Predictions of a model fitted to DFT for materials that may not exist (not calculations):

bodieite (Bi2(SO4)(TeO3)2), N at the O position (NO) | ML-HSE06 hybrid DFT (remark: further charges may be stable) | (+/0) charge transition level above the VBM 0.97 eV
SrAg2SiS4 [I222] | ML-r2SCAN meta-GGA | modulus of rigidity 19.3 GPa
SrCaLa14 [P4/mmm] | ML-r2SCAN meta-GGA | electron-phonon resistivity at 300 K 131 μΩ·cm
Ca2Mg3Si3BP7Se2 [R-3m], neutral vacant Se site (VSe), in the selenium-rich limit | ML-r2SCAN+rVV10 | formation energy 4.34 eV
Ca4HfO6 [Pm] | ML-HSE06 hybrid DFT | estimated band gap 5.37 eV
La11Mn3C18 [R-3] | ML-r2SCAN meta-GGA | bulk modulus 99 GPa
MoP2 (021) [Cmc21] on top of BaS (100) [Fm-3m] | ML-r2SCAN+rVV10 (remark: this method failed a lab check) | W_sep 0.65 J/m^2
Tb (0001) [P63/mmc]/CdSe (0001)A [P63mc] interface | ML-r2SCAN+rVV10 with HSE06 band edges (remark: this method failed a lab check; 4f levels left out) | electron injection barrier -0.22 eV